Estimated by a model fitted to DFT

| compound | space group | case | method | remark | (+/0) CTL above the VBM [eV] |
|---|---|---|---|---|---|
| α-quartz SiO2 | P3221 | Ge on Si's site next to interstitial vanadium (V, which isn't a vacancy) | estimated HSE06 | shallow levels aren't counted | 4.8 |